crystal & symmetry & case & method & remark & result \\
\hline
La$_4$YN$_4$ & C2/m & - & ML-DFT (r2SCAN) & - & bulk modulus B$_0$ 93 GPa \\
La$_3$FeO$_6$ & R$\bar{3}$ & interstitial La (La$_{\mathrm{i}}$) diffusion, ion charge: 3, path: the easiest & ML-HSE06 on a learned potential's paths & - & diffusion energy barrier 1.08 eV \\
GaAs0.9375P0.0625/Al0.75Ga0.25As on GaAs(110) & - & - & ML-HSE06 + SOC & this method failed a lab check & barrier height for holes going from GaAs$_{0.9375}$P$_{0.0625}$ to Al$_{0.75}$Ga$_{0.25}$As 0.41 eV \\
La$_{10}$Au$_3$Te$_3$ & P$\bar{6}$2m & neutral Te vacancy defect, in the tellurium-rich limit & ML-r²SCAN+rVV10 & - & E$_f$ 4.52 eV \\
Cu$_2$InAlS$_4$ & I$\bar{4}$ & interstitial Cu (Cu$_{\mathrm{i}}$) diffusion, ion charge: 1, path: the easiest & ML-r²SCAN on a learned potential's paths & - & diffusion energy barrier 0.10 eV \\
Pt$_3$Ga on top of ZnO(000$\bar{1}$) & - & - & ML-r²SCAN with HSE06 band edges & this method failed a lab check & electron barrier height 0.17 eV \\
Ca3W on amorphous Al2O3 & - & - & ML-DFT (r2SCAN) & a learned potential made the glass; this method failed a lab check & effective work function of the metal on the dielectric 3.28 eV \\
amorphous SiO$_2$/HfO$_2$ gate stack with 3.6×10¹⁴ cations/cm² in its PO_x dipole layer & - & - & ML-DFT (r2SCAN) & a learned potential made the glass; this method failed a lab check; the HfO2 is largely crystalline & threshold voltage shift -0.478 V \\
Lu$_5$Si$_3$ on top of AlGaAs$_2$(110) & - & - & ML-r²SCAN with HSE06 band edges & this method failed a lab check & electron barrier height 0.67 eV \\
In0.375Ga0.625As0.3125P0.6875/In0.125Ga0.875As0.375P0.625 on GaAs0.875Sb0.125(110) & - & - & ML-HSE06 + SOC & this method failed a lab check & barrier height for electrons going from In$_{0.375}$Ga$_{0.625}$As$_{0.3125}$P$_{0.6875}$ to In$_{0.125}$Ga$_{0.875}$As$_{0.375}$P$_{0.625}$ 0.04 eV \\
amorphous Ta$_2$O$_5$–GeO$_2$ (51.5 mol% Ta$_2$O$_5$, 48.5 mol% GeO$_2$) & - & - & ML-r²SCAN+rVV10 & a learned potential made the glass & Young's modulus of elasticity 81 GPa \\
LaOs$_2$ on top of ZnO(0001) & - & - & ML-r²SCAN with HSE06 band edges & this method failed a lab check & electron barrier height -0.32 eV \\
Si$_3$TeS$_2$O$_3$ & Cm & - & ML-r²SCAN and r²SCAN+rVV10 & - & static relative permittivity 4.95 \\
MgZn4O5 & P3m1 & S on O's site & ML-hybrid DFT (HSE06) & further charges may be stable & trap level E$_t$ − E$_v$ (+1/0) 0.20 eV \\
Ca5Mn2N6 & C2/c & (11-1) surface, from the bulk band edges & ML-DFT (r2SCAN) & - & valence band maximum below the vacuum level 2.64 eV \\
Ca4Mn3O10 & Cmce & (010) surface & ML-r²SCAN+U & - & valence band maximum below the vacuum level 4.64 eV \\
KCu$_4$MgV$_3$O$_{13}$ & P2$_1$/m & - & ML-DFT (r2SCAN) & - & hole eff. mass 11.9 m_e \\
P63/mmc Tm(0001) on Pm-3m Na3OCl(100), fit 2 & - & - & ML-r²SCAN+rVV10 & this method failed a lab check & W$_{sep}$ 1.70 J m-2 \\
amorphous Pb$_{23}$Sn$_8$Ge$_{65}$Se$_4$ (at.%) & - & - & ML-r²SCAN+rVV10 & a learned potential made the glass & Young's modulus of elasticity 52.2 GPa \\
ErAu on top of Ge(001) & - & - & ML-r²SCAN with HSE06 band edges & this method failed a lab check; 4f levels left out & electron barrier height 0.24 eV \\
amorphous Si$_9$As$_{48}$S$_{43}$ (at.%) & - & - & ML-r²SCAN+D3 & a learned potential made the glass & formation energy -0.15 eV atom⁻¹ \\
Na$_2$Si$_2$O$_5$ & P2$_1$/c & - & ML-DFT (r2SCAN) & - & static relative permittivity 5.15 \\
Pt(001)/Na$_2$O(111) (antifluorite structure) & - & - & ML-r²SCAN+rVV10 with HSE06 band edges & - & electron barrier height 2.57 eV \\
amorphous Al$_2$O$_3$-B$_2$O$_3$-In$_2$O$_3$ (molar ratio 84:14:2) & - & - & ML-r²SCAN+rVV10 & a learned potential made the glass & formation energy -3.08 eV atom⁻¹ \\
amorphous Sr$_{0.6}$Zr$_{0.4}$O$_{1.4}$/GaN & - & - & ML-r²SCAN with hybrid band edges & a learned potential made the glass; this method failed a lab check & conduction-band offset ΔE$_c$ (Sr$_{0.6}$Zr$_{0.4}$O$_{1.4}$ relative to GaN) 1.67 eV \\
ThSi7O16 & P1 & - & ML-DFT (r2SCAN) & - & estimated bandgap 5.63 eV \\
Ba3CaTe4 & Cmmm & - & ML-r²SCAN+rVV10 & - & rigidity modulus 19.7 GPa \\
Pd(111)/SnO2-terminated BaSnO$_3$(001) (cubic perovskite structure) & - & - & ML-r²SCAN+rVV10 & this method failed a lab check & W$_{sep}$ 1.77 J m-2 \\
β-Ta$_2$N(11$\bar{2}$$\bar{1}$)/orthorhombic SrZnO$_2$(001) stack & - & - & ML-r²SCAN+rVV10 with HSE06 band edges & this method failed a lab check & electron barrier height 0.44 eV \\
RbAgTe & R$\bar{3}$ & (01$\bar{1}$2) slab & ML-r²SCAN+rVV10 & - & valence band maximum below the vacuum level 3.88 eV \\
RbYO$_2$ & R$\bar{3}$m & - & ML-r²SCAN+rVV10 & - & estimated bandgap 4.15 eV \\
ScICl$_4$ & C2/c & (010) slab & ML-r²SCAN+D4 & - & valence band maximum below the vacuum level 7.21 eV \\